A fitted model's guesses for possibly hypothetical materials (not first-principles results)

Task: estimate the ML-r2SCAN+rVV10 result for a-P20Te80 (remark: a learned potential made the glass).
Answer: density 5.3 g/cm^3

Q: What does ML-r2SCAN+rVV10 on a learned potential's paths give for Zn_i diffusion in Zn4TePo3 in P-43m, cubic (ion charge: 2, path: the easiest)?
A: The diffusion barrier is 0.4 eV.

Q: What does ML-r2SCAN+rVV10 give for the (001) surface of Si5Se6 in Immm?
A: The surface energy is 0.2 J m⁻².

Q: What does an ML model of a dielectric-dependent hybrid+SOC give for a β-Ga1.75In0.25O3/β-Ga1.5In0.5O3 heterostructure, pseudomorphic on β-Ga2O3(010) (remark: this method failed a lab check)?
A: The CBO (β-In0.5Ga1.5O3 − β-In0.25Ga1.75O3) is -0.3 eV.

Q: What does ML-r2SCAN give for the AlGaN2(10-10)–MgRh interface?
A: The specific interfacial energy is 1.5 J m⁻².

Task: estimate the ML-HSE06 result for a KSbB2O6(110) slab in Pmn21, orthorhombic (from the bulk band edges).
Answer: valence band maximum below the vacuum level 7.9 eV

Task: estimate the ML-r2SCAN result for the (201) facet of Na3NbSe4 (sodium niobium selenide) in P-421c, tetragonal.
Answer: valence band maximum below the vacuum level 5.0 eV

Q: What does ML-r2SCAN+rVV10 give for MgS2O6F2 in P-3, trigonal?
A: The effective mass of electrons is 0.6 m0.

Task: estimate the ML-HSE06 result for Ba3Ga2Bi4 in C2/c.
Answer: predicted band gap Eg 0.1 eV

Q: What does ML-r2SCAN give for Cd in Ta at 550 K?
A: The grain boundary segregation free energy is -0.4 eV.

Task: estimate the ML-r2SCAN+rVV10 result for C13H12BrN3O4 in Cc, monoclinic.
Answer: bulk modulus K 14 GPa

Q: What does ML-r2SCAN, quasi-harmonic to first order give for WRh8C in Pmn21?
A: The mean linear thermal expansion coefficient at room temperature from r2SCAN is 8 10⁻⁶/K.

Task: estimate the ML model of a dielectric-dependent hybrid+SOC result for a BiScO3/Ag0.5K0.5TaO3 heterostructure, pseudomorphic on LaScO3(001) (remark: this method failed a lab check).
Answer: VBO (BiScO3 − K0.5Ag0.5TaO3) 0.5 eV

Q: What does ML-HSE06 give for (H3O)Al(H5O2)F5·2H2O in Pc, monoclinic?
A: The high-frequency dielectric constant is 2.0.

Task: estimate the ML-r2SCAN result for a dilute Cr solute in W in Pm-3n.
Answer: solution energy referenced to the solute's elemental chemical potential 0.4 eV

Task: estimate the ML-r2SCAN+rVV10 result for CrFe4Ni8As2 (chromium iron nickel arsenide) in P3m1, trigonal.
Answer: predicted band gap Eg 0.0 eV

Q: What does ML-r2SCAN give for Mn in the Mo matrix (T = 900 K)?
A: The grain boundary segregation free energy is -0.4 eV.

Task: estimate the ML-HSE06 result for Tm2NO3Br in Pnma, orthorhombic.
Answer: high-frequency dielectric constant 3.6

Q: What does ML-r2SCAN+U and HSE06 give for Sr3Cr2MoO9 (strontium chromium molybdenum oxide) in P63/mmc, hexagonal?
A: The low-frequency dielectric constant is 24.

Q: What does ML-r2SCAN with hybrid band edges give for amorphous AlHoO3 on Si (remark: a learned potential made the glass; this method failed a lab check; 4f levels left out)?
A: The ΔEc (barrier for electrons) is 1.7 eV.

Task: estimate the ML-r2SCAN+rVV10 with HSE06 band edges result for the chlorine vacancy in Rb2AgRhCl6 (rubidium silver rhodium chloride) in P-3m1, trigonal (remark: further charges may be stable).
Answer: (+/0) defect level above the top of the valence band 1.1 eV

Task: estimate the ML-r2SCAN result for the (110) facet of Sc5Hf2N7 (scandium hafnium nitride) in Immm, orthorhombic.
Answer: surface energy 1.5 J m⁻²

Task: estimate the ML-r2SCAN+rVV10 result for amorphous Hf81Ti19 oxide (remark: a learned potential made the glass).
Answer: per-atom formation energy -3.7 eV/atom

Q: What does ML-r2SCAN give for Zr2Rh5PtB (zirconium rhodium platinum boride) in I4mm, tetragonal?
A: The predicted band gap Eg is 0.0 eV.